InRh₃Na₂ (space group R-3m)
functional: ML-r²SCAN
shear modulus: 43.0 GPa

CuRbCsBr₄ (space group P2₁/m)
functional: ML-r2SCAN+rVV10
predicted band gap: 0.25 eV

GaN/a-In₀.₇B₀.₃O₁.₀₉N₀.₂₇ interface
functional: ML-r2SCAN with hybrid band edges
remark: a learned potential made the glass; this method failed a lab check
electron barrier: -0.79 eV

film of P6₃/mcm Hf₅Al₃N (10-10) on P-3m1 Mg₃Sb₂ (10-11)
functional: ML-r2SCAN+rVV10 with HSE06 band edges
remark: this method failed a lab check
electron barrier: -0.03 eV